Calculated results with some random noise added

Within approximate r2SCAN, interstitial H diffusion in Si (Fd-3m) (diamond-cubic, charge -1) is found to have a hopping barrier for long-range diffusion (in all three dimensions) of 0.18 eV. Within approximate r2SCAN, migration of interstitial Ti in La2O3 (P-3m1) (hexagonal, charge +4) (remark: The lowest form's or the saddle's largest moves, in the smaller cell and then in HSE06, add up to over 0.8 Å, so HSE06's value is less sure) is found to have a hopping barrier for long-range diffusion (within the (0 0 1) plane) of 0.91 eV. Within approximate r2SCAN, the interstitial Ge atom carrying total charge +4 in ZnO (P63mc) (wurtzite) (remark: In r2SCAN a form with the displaced host atom further from the guest, or the host further rearranged, lies up to 0.5 eV below the lowest compact form) is found to have an activation energy for migration (within the (0 0 1) plane) of 1.19 eV. The As_Si substitutional defect and S substituting for C side by side in 4H-SiC (P63mc) was studied in approximate HSE06, where its thermodynamic charge transition level (+3/+2) from the valence band equals 1.76 eV. Within approximate HSE06, Sr on Hf's site next to interstitial F in monoclinic HfO2 (remark: Sr_Hf–F_i(0) can rearrange into a lower defect; the host may rearrange around Sr_Hf–F_i(0); Sr_Hf–F_i(-1) can rearrange into a lower defect; the host may rearrange around Sr_Hf–F_i(-1); Sr_Hf–F_i can rearrange into a lower defect) is found to have an energy of the 0/-1 transition below the conduction band bottom of 4.87 eV. Within approximate HSE06, F migration by the interstitial mechanism in HfSiO4 (I41/amd) (zircon-type, charge +1) is found to have a kinetic barrier to long-range diffusion (along [1 0 0]) of 2.52 eV. Within approximate HSE06, F at a site normally held by O as a nearest neighbour of the F_O substitutional defect in rutile GeO2 (P42/mnm) is found to have an energy lowering upon pairing, F_O(+1) + F_O(+1) → F_O–F_O(+2) of -0.27 eV. Ge occupying one C site in the first coordination shell of one S atom in place of a host C atom in diamond was studied in approximate HSE06, where its binding energy of the pair in charge state -1 equals -0.16 eV. Within approximate HSE06, C migration by the vacancy mechanism in BN (F-43m) (zinc-blende, on N's site, paired with a vacancy of N, charge 0) is found to have a migration barrier (in all three dimensions) of 7.56 eV. The Fe_Ga-S_O complex in β-Ga2O3 (C2/m) was studied in approximate HSE06, where its binding energy of the pair in charge state +2 equals -0.12 eV. Br(i)(-1) in bixbyite In2O3 was studied in approximate r2SCAN (remark: In r2SCAN a form with the displaced host atom further from the guest, or the host further rearranged, lies up to 0.3 eV below the lowest compact form), where its activation energy for migration (in all three dimensions) equals 1.48 eV. Within approximate HSE06, substitutional C on the O site in the first coordination shell of Na at an interstitial site in α-quartz SiO2 (P3221) (remark: C_O–Na_i(+1) is lower with its parts further apart) is found to have a transition level for +1/0 relative to the VBM of 3.82 eV. A complex of a single H interstitial and the V_Sc defect at nearest-neighbour separation in bixbyite Sc2O3 was studied in approximate HSE06, where its complex binding energy with E_F at mid-gap equals 1.92 eV. The C_N-V_Al pair in wurtzite AlN (P63mc) was studied in approximate HSE06 (remark: C_N–v_Al(+3) can rearrange into a lower defect; C_N–v_Al(+3) may not be converged; C_N–v_Al can rearrange into a lower defect; v_Al can rearrange into a lower defect), where its energy released by the reaction C_N(+1) + v_Al(+1) + h⁺ → C_N–v_Al(+3) equals 6.87 eV. Within approximate HSE06, the first-neighbour pair formed by W on the Hf sublattice and La on the Zr sublattice in HfZrO4 (Pc) (an ordered alloy) is found to have a binding energy (positive if they attract) (La_Zr(-1) + W_Hf(-2) → La_Zr–W_Hf(-3)) of 0.69 eV. Within approximate HSE06, Fe(i) in the +2 charge state in Al2O3 (R-3c) (corundum) (remark: At the highest saddle the closed shell isn't the lowest electronic state; If the spin changes on the way, to 4 unpaired electrons, the barrier in r2SCAN could be as low as 3.06 eV; If the spin changes on the way, to 4 unpaired electrons, the barrier in HSE06 could be as low as 2.54 eV; If the spin changes on the way, to 2 unpaired electrons, the barrier in r2SCAN in the smaller cell could be as low as 3.61 eV) is found to have a migration barrier (along [0 0 1]) of 4.47 eV. A N_O substitution next to a Sr_La substitution in rhombohedral perovskite LaAlO3 was studied in approximate HSE06, where its binding energy, neutral complex from neutral partners equals 1.66 eV. A complex of N in place of one O atom and Si at a Zr site in monoclinic ZrO2 was studied in approximate HSE06, where its binding energy, neutral complex from neutral partners equals 0.9 eV. Be on the In sublattice immediately neighbouring the P_In substitutional defect in zinc-blende InP (F-43m) was studied in approximate HSE06, where its neutral binding energy equals 1.15 eV.